Task: estimate the ML-HSE06+SOC result for the interface of In0.875Ga0.125As0.75P0.25 with Al0.625Ga0.375As0.125Sb0.875 on a (001) InP substrate (remark: this method failed a lab check).
Answer: E_v(In0.875Ga0.125As0.75P0.25) - E_v(Al0.625Ga0.375As0.125Sb0.875) -0.54 eV

Task: estimate the ML-DFT (r2SCAN) result for Ca2La2Y5InO9 [No. 123].
Answer: bulk elastic modulus 116 GPa

Q: What does ML-rev-vdW-DF2 give for ordered Ta2Nb2BTe2.5S2.5 [No. 1]?
A: The predicted band gap E_g is 0.00 eV.

Task: estimate the ML-HSE06+SOC result for the interface of CdTe0.25Se0.75 with InAs on a (001) InP substrate (remark: this method failed a lab check).
Answer: E_v(CdSe0.75Te0.25) - E_v(InAs) -0.44 eV

Q: What does ML-DFT (r2SCAN) give for the (100) surface of BaAl4As2O12 [P21/m]?
A: The surface formation energy is 1.17 J/m^2.

Q: What does ML-r2SCAN+rVV10 give for KBaInP2 [No. 12] (at 300 kelvin)?
A: The isotopically pure lattice thermal conductivity is 1.64 W m⁻¹ K⁻¹.

Task: estimate the ML-r2SCAN+rVV10 with HSE06 band edges result for orthorhombic La3TaO7(100) on top of rhombohedral Al2O3(0001).
Answer: E_v(La3TaO7) - E_v(Al2O3) 1.07 eV

Q: What does an ML model of a dielectric-dependent hybrid+SOC give for β-Al0.75Ga1.25O3/β-Al1.5In0.5O3 on β-Al0.25Ga1.75O3(010) (remark: this method failed a lab check)?
A: The E_c(β-Al1.5In0.5O3) - E_c(β-Al0.75Ga1.25O3) is -0.01 eV.

Q: What does ML-r2SCAN+rVV10 and HSE06 give for diaboleite (Pb2Cu(OH)4Cl2)?
A: The static relative permittivity is 13.7.

Task: estimate the ML-r2SCAN+rVV10 with HSE06 band edges result for tetragonal AgLaOS(001) covered by cubic RuAl(100) (remark: this method failed a lab check).
Answer: n-type Schottky barrier 0.77 eV

Task: estimate the ML-DFT (r2SCAN) result for V(O)× in Rb5LiO2Se [No. 123] (O-rich).
Answer: defect formation enthalpy ΔH_f 3.81 eV

Q: What does ML-r2SCAN+rVV10 with HSE06 band edges give for monolayer SnS2 on Mg(0001) (remark: this method failed a lab check)?
A: The n-type Schottky barrier is 0.50 eV.

Q: What does ML-r2SCAN with HSE06's shift give for amorphous Fe51Pb42Cu7 oxide (remark: a learned potential made the glass; this method failed a lab check)?
A: The predicted Tauc gap is 3.10 eV.

Task: estimate the ML-hybrid DFT (HSE06) result for Cu2Ge(VO4)2(OH)2·4H2O [No. 14].
Answer: predicted band gap E_g 4.17 eV

Q: What does ML-DFT (r2SCAN) give for dilute-limit Si incorporation in Ag [No. 225]?
A: The enthalpy of solution from the pure element is 0.88 eV.

Q: What does ML-DFT (r2SCAN) give for a (111)-oriented Be2S(AsS3)2 surface [No. 205]?
A: The surface formation energy is 0.18 J/m^2.